ML estimates for possibly hypothetical materials (not first-principles results):

Crystal  Space group  Case  Functional  Remark  Result
amorphous In<sub>2</sub>O<sub>3</sub>-Al<sub>2</sub>O<sub>3</sub>-SnO<sub>2</sub> (molar ratio 56.5:17.4:26.1)  -  -  ML-r²SCAN+rVV10  a learned potential made the glass  volumetric mass density 6.24 g/cm3
Cu<sub>2</sub>MnTe<sub>2</sub>  R-3m  -  ML-r2SCAN  -  shear modulus 23.0 GPa
BaTiP2Se8  P-3  -  ML-HSE06  -  estimated band gap 1.02 eV
MgTe/Cd0.25Mg0.75Se0.25Te0.75 on MgTe(001)  -  -  ML-HSE06 with spin–orbit coupling  this method failed a lab check  band offset CBM(Cd<sub>0.25</sub>Mg<sub>0.75</sub>Se<sub>0.25</sub>Te<sub>0.75</sub>) − CBM(MgTe) -0.59 eV
amorphous Si70Hf23Ca7 oxide  -  -  ML-r²SCAN+rVV10  a learned potential made the glass  volumetric mass density 3.73 g/cm3
BaLiAs  P6<sub>3</sub>/mmc  Li<sub>Ba</sub> center  ML-DD-RSH-CAM  further charges may be stable  transition level ε(0/-) measured from the VBM 0.02 eV
scandium zirconate (Sc<sub>4</sub>Zr<sub>3</sub>O<sub>12</sub>)  C2/m  -  ML-HSE06  -  estimated band gap 5.23 eV
amorphous Hf55Zr31Ti10Al4 oxide  -  -  ML-r2SCAN  a learned potential made the glass  static dielectric constant ε<sub>0</sub> 20.9
Ba<sub>2</sub>SrWO<sub>6</sub>  C2/m  I<sub>O</sub> center  ML-r²SCAN with HSE06 band edges  further charges may be stable  transition level ε(+/0) measured from the VBM 3.72 eV
YGa2 on GaN(0001)  -  -  ML-r²SCAN with HSE06 band edges  this method failed a lab check  electron injection barrier 0.97 eV
BiPt<sub>3</sub> (100) surface  Pm-3m  -  ML-BEEF-vdW, on RPBE's structures  -  BEEF-vdW-computed energy of adsorption for CO -1.42 eV
R-3m Cs2O(0001) on Fm-3m LiH(100)  -  -  ML-r²SCAN+rVV10  this method failed a lab check  W<sub>sep</sub> 0.15 J/m^2